Machine-learning estimates for possibly hypothetical materials (not calculations)

Q: What does ML-r2SCAN+rVV10 give for Fm-3m CaS(100) on Fm-3m PbS(110) (remark: this method failed a lab check)?
A: The work of separation is 0.54 J/m².

Task: estimate the ML-r2SCAN with hybrid band edges result for amorphous Mg0.5Y0.5O1.07N0.12 on monolayer MoS2 (remark: a learned potential made the glass; this method failed a lab check).
Answer: electron barrier 2.97 eV

Task: estimate the ML-DFT-r2SCAN result for a solid solution of tin in tantalum at a temperature of 500 K.
Answer: free energy of segregation to grain boundaries -0.45 eV

Q: What does ML-DFT-r2SCAN give for a (11-1) slab of Ba<sub>2</sub>Pt<sub>5</sub>B<sub>4</sub> in No. 12?
A: The work function is 2.99 eV.

Q: What does ML-DFT-r2SCAN give for a-Al<sub>0.6</sub>Ca<sub>0.21</sub>Y<sub>0.19</sub>O<sub>1.395</sub> (remark: a learned potential made the glass)?
A: The static dielectric constant is 11.1.

Task: estimate the ML-DFT-r2SCAN result for Al<sub>6</sub>CoS<sub>5</sub> in No. 71.
Answer: plasma frequency 1.76 eV

Q: What does ML-DFT-r2SCAN give for the (0001) surface of CaTiO3 in R-3?
A: The ionization potential is 3.99 eV.

Task: estimate the ML-r2SCAN+rVV10 result for a-Ga<sub>0.36</sub>Si<sub>0.25</sub>Zr<sub>0.21</sub>Zn<sub>0.18</sub>O<sub>1.64</sub> (remark: a learned potential made the glass).
Answer: density 4.45 g/cm³

Task: estimate the ML-r2SCAN+rVV10 result for amorphous Si95Co5 oxide (remark: a learned potential made the glass).
Answer: density 2.30 g/cm³

Q: What does ML-r2SCAN+rVV10 with HSE06 band edges give for Cu (001)/SrO (001)?
A: The electron barrier is 2.20 eV.

Task: estimate the ML-r2SCAN+rVV10 result for monoclinic Ni<sub>3</sub>Sn<sub>4</sub> (100) grown on zircon-type HfSiO<sub>4</sub> (100) (remark: this method failed a lab check).
Answer: work of separation 1.03 J/m²

Task: estimate the ML-DFT-HSE06 result for Ca4Se3Po in Pmn21.
Answer: estimated band gap 2.53 eV

Q: What does ML-r2SCAN+rVV10 give for a-BAlO<sub>x</sub>N<sub>y</sub> (B:Al = 87:13, O:N = 18:82) (remark: a learned potential made the glass)?
A: The density is 2.45 g/cm³.

Q: What does ML-r2SCAN with HSE06 band edges give for an YSi contact on AlGaN<sub>2</sub> (10-10) (remark: this method failed a lab check)?
A: The electron barrier is 1.77 eV.

Task: estimate the ML-r2SCAN with HSE06's shift result for a-Te<sub>0.75</sub>Ti<sub>0.25</sub>O<sub>2</sub> (remark: a learned potential made the glass; this method failed a lab check).
Answer: estimated Tauc gap 3.54 eV

Q: What does ML-DFT-HSE06 give for amorphous Sc56Ta18Mg18Si8 oxide (remark: a learned potential made the glass)?
A: The estimated gap with tail states is 5.08 eV.